Estimates, from a fitted model

For each compound: ML-estimated static dielectric constant; ML-estimated point of fusion [K]
Ca₄TbAl₃O₁₀ 11.9, 2000
Ba₉ErSi₃AgS₁₇ 12.6, 1600
LiSnBS₄ 9.1, 950
BaTi0.84Sn0.16O3 104, 1800
K₃NdGe₆O₁₅ 9.3, 1400
EuC₂S₂Cl₂ 6.6, 700
tetragonal AlVSe₄ (space group No. 141) 11.3, 1100
Ca4La3ErO10 23.9, 2200